Compound  Space group  System  Functional  Remark  Transition level above valence band (0/-1) [eV]
Bi₂DyO₄I  P4/mmm  Mg-for-Dy substitution  ML-r2SCAN with HSE06 band edges  further charges may be stable; 4f levels left out  0.08
ScAuSrSe₃  Aea2  Sn-for-Sr substitution  ML-r2SCAN+rVV10 with HSE06 band edges  further charges may be stable  1.16
Na₃ScP₂O₈  C2/m  N-for-O substitution  ML-DD-RSH-CAM  further charges may be stable  4.24
MoO3  Pnma  Nb on Mo's site  ML-r2SCAN+rVV10 with HSE06 band edges  further charges may be stable  1.51
Zn₂As₂O₇  C2/m  Zn self-interstitial  ML-r2SCAN with HSE06 band edges  further charges may be stable  3.65
Ti₃O₃N₂  Cm  Al-for-Ti substitution  ML-r2SCAN with HSE06 band edges  further charges may be stable  0.43
Sr₇HfB₆O₁₈  R3̄  Li-for-Sr substitution  ML-hybrid DFT (HSE06)  further charges may be stable  0.92
MoSeS  P3̄m1  S monovacancy  ML-DD-RSH-CAM  further charges may be stable  0.83
ZnAgPO₄  P2₁/c  N-for-O substitution  ML-hybrid DFT (HSE06)  further charges may be stable  1.81
La3CuGeS7  P63  N on S's site  ML-hybrid DFT (HSE06)  further charges may be stable  0.66
OsSc₆O₁₂  R3̄  Fe-for-Os substitution  ML-hybrid DFT (HSE06)  further charges may be stable  0.35
CaSi(BO3)2  R-3  N on O's site  ML-hybrid DFT (HSE06)  further charges may be stable  3.42
Cr₉Cd₃S₁₆  Cmc2₁  Cr monovacancy  ML-hybrid DFT (HSE06)  further charges may be stable  0.63
CdHgP₄  Pc  P self-interstitial  ML-hybrid DFT (HSE06)  further charges may be stable  1.07
YLuCs₂Si₂S₈  P2₁  Si monovacancy  ML-r2SCAN+rVV10 with HSE06 band edges  further charges may be stable  2.05
KCuAl2O4  P-6m2  interstitial H  ML-hybrid DFT (HSE06)  further charges may be stable  2.35
PaFrO₃  Fd3̄m  O on the Pa site  ML-hybrid DFT (HSE06)  further charges may be stable  1.71
Al₁₁O₁₅N  P1  Mg-for-Al substitution  ML-hybrid DFT (HSE06)  further charges may be stable  1.23
SnGaCuS₄  I4̄  Zn-for-Cu substitution  ML-hybrid DFT (HSE06)  further charges may be stable  1.94
BeAg₂GeS₄  I4̄  Cu-for-Be substitution  ML-r2SCAN with HSE06 band edges  further charges may be stable  1.03
Al₄Cu₃PS₆  R3  Ti-for-Al substitution  ML-hybrid DFT (HSE06)  further charges may be stable  2.15
CdCu₂GeS₄  Pc  Ge monovacancy  ML-hybrid DFT (HSE06)  further charges may be stable  1.00
Ba2Si5N8  Pmn21  Al on Si's site  ML-r2SCAN with HSE06 band edges  further charges may be stable  0.88
Sn₅Cd₆As₁₂  I4̄3m  Mg-for-Cd substitution  ML-hybrid DFT (HSE06)  further charges may be stable  0.94
Bi₃KO₄I₂  Amm2  Bi self-interstitial  ML-hybrid DFT (HSE06)  further charges may be stable  2.49
KS2O3  Cc  interstitial H  ML-DD-RSH-CAM  further charges may be stable  4.27
Ga₂TeSe₂  I4₁md  Se on the Ga site  ML-r2SCAN+rVV10 with HSE06 band edges  further charges may be stable  0.92
Ca₂O₂  P6₃/mmc  H at an interstitial site  ML-hybrid DFT (HSE06)  further charges may be stable  3.37
AlBeZnCuTe₄  I4̄  Al monovacancy  ML-DD-RSH-CAM  further charges may be stable  0.53
Cd₃Sr₅BP₃Se₅  R3̄m  P monovacancy  ML-hybrid DFT (HSE06)  further charges may be stable  1.79
V₂ZrCaO₈  I4̄m2  Cr-for-Zr substitution  ML-r2SCAN with HSE06 band edges  further charges may be stable  1.80
CuSrTeF  P4/nmm  N-for-Te substitution  ML-r2SCAN with HSE06 band edges  further charges may be stable  0.52